{"compound": "monoclinic Tl2PaBr4Cl2", "space_group": "#12", "method": "ML-HSE06 hybrid DFT", "predicted Eg [eV]": 3.1}
{"compound": "BiSBr", "space_group": "P3m1", "method": "ML-r2SCAN+rVV10", "mean κ_lat at room temperature with no phonon–isotope scattering (r2SCAN phonon BTE) [W/m·K]": 2.9}